Surrogate-model predictions

* monoclinic HfO2 [P21/c], In on Hf's site next to Y on Hf's site: ML-predicted hybrid DFT (HSE06) binding energy (positive if they attract) (In_Hf(+1) + Y_Hf(0) → In_Hf–Y_Hf(+1)) 0.99 eV
* SiC [F-43m], Ti migration by the vacancy mechanism, 3C, on Si's site, paired with a vacancy of Si, charge 0: ML-hybrid DFT (HSE06) migration barrier 5.68 eV
* wurtzite GaN [P63mc], As on Ga's site next to interstitial Li: ML-hybrid DFT (HSE06) binding energy (positive if they attract) (Fermi level at the valence band's top) -0.94 eV